compound, symmetry, theory, result
NiScF5, C2/c, ML-r²SCAN+U, ⟨ωph⟩ 289 cm-1
monoclinic CsGeIn2LiS6, "Cc, #9", ML-r2SCAN meta-GGA, ⟨ωph⟩ 198 cm-1
tetragonal AsIn2Ni8, "P4/mmm, #123", ML-r2SCAN meta-GGA, degree of transport spin polarisation 15 %
orthorhombic AlIn4La, "Cmcm, #63", ML-r2SCAN meta-GGA, cohesive energy of the solid 3.2 eV/atom